Approximate values: calculated results with some random noise added.

Property: E_bind (> 0 is attractive) for EF = Ev + Eg/2; system: the (Ti_{Hf} + Mg_{Hf}) complex in orthorhombic hafnium oxide (Pca21); approximate DFT-HSE06 value: about 0.16 eV.
Here the impurity segregation energy (interface minus bulk InP) for Se in place of As or P at the interface of In0.5Ga0.5As on InP(001) (1.43×10¹⁴ per cm²) is given by approximate DFT-HSE06 as about -0.02 eV.
The upper-bound estimate of the three-dimensional migration energy barrier that approximate DFT-r2SCAN assigns to Ru diffusing interstitially in rhombohedral alumina (R-3c, corundum, q=+1, unpaired electrons: 1) is about 2.25 eV.
What does approximate DFT-r2SCAN give for the energy of segregation from the silicon interior to the interface of the F interstitial at the interface between Ge and the Si(111) substrate (1.95×10¹⁴ per cm²) (remark: another sort of site lies lower)? about 0.04 eV.
In this work, the energy of segregation from the silicon interior to the interface for the Na interstitial at the interface between Ge and the Si(001) substrate (1.69×10¹⁴ per cm²) at the approximate DFT-HSE06 level is about -0.3 eV.
Estimated E_seg,min for H solute in Co at 550 K (approximate DFT-r2SCAN): about -0.5 eV.
The value we adopt for the approximate DFT-r2SCAN impurity segregation energy (interface minus bulk In0.5Ga0.5P) of Mg substituting for Ga or In at the In0.5Ga0.5P/GaAs(001) interface (1.56×10¹⁴ per cm²) is about -0.13 eV.
Entry for the (Y_{Hf} + Nb_{Hf}) complex in monoclinic hafnium oxide (P21/c): approximate DFT-HSE06 transition level ε(2-/1-) measured from the VBM = about 4.80 eV.
Approximate dielectric-dependent hybrid with spin–orbit coupling electron barrier from Sr0.5Pb0.5HfO3 into BaTiO3 for the Pb0.5Sr0.5HfO3/BaTiO3 heterojunction grown on Sr0.5Pb0.5HfO3(001) (remark: this method failed a lab check: barrier for electrons): about -1.32 eV.
The approximate r2SCAN+rVV10 with HSE06 band edges data give the hole barrier from GeSe into MoSe2 for the 2D heterostructure MoSe2/GeSe (remark: this method failed a lab check: barrier for holes) as 1.2 eV.
Applied to diffusion of W-site Ta via W vacancies in tungsten, approximate DFT-r2SCAN gives the vacancy formation energy as about 3.8 eV.
As for He migration by the interstitial mechanism in YOF (R-3m, rhombohedral, charge 0), the upper-bound estimate of the three-dimensional migration energy barrier with approximate DFT-r2SCAN comes out at 2.14 eV.
The energy of segregation from the silicon interior to the interface for a substitutional As impurity (Ge or Si site) at the Si0.5Ge0.5-on-Si(001) interface (1.69×10¹⁴ per cm²) (remark: the alloy is an ordered stand-in), according to approximate DFT-r2SCAN, is about -0.03 eV.
For Ar migration by the interstitial mechanism in HfZrO4 (Pc, ordered ferroelectric, charge 0) (remark: r2SCAN's barrier changed by -0.35 eV from the smaller supercell to the larger, so it may not be converged in the cell's size), the approximate DFT-r2SCAN upper-bound estimate of the three-dimensional migration energy barrier is 3.05 eV.
We consider the (V_{Mg} + N_{O}) complex in magnesium oxide (remark: N_O–v_Mg can rearrange into a lower defect), for which the approximate DFT-HSE06 E_bind (> 0 is attractive) for neutral defects is 2.0 eV.
For the p-type Schottky barrier for the Nb5Si3(100)/In2O3(100) interface (remark: this method failed a lab check: a barrier's change between two metals on one substrate), the approximate r2SCAN+rVV10 with HSE06 band edges value is 2.68 eV.
Our approximate DFT-HSE06 estimate of the transition level ε(2-/0) measured from the VBM for the (Si_{Hf} + Si_{Hf}) complex in monoclinic HZO (Pc, an ordered alloy) (remark: some electrons of Si_Hf–Si_Hf(-2) may be the host's own) is about 4.47 eV.
Checked the approximate DFT-r2SCAN average segregation energy per defect for a Σ11(113) iridium grain boundary with oxygen segregated to interstices 1 and 2 and got about -1.58 eV.
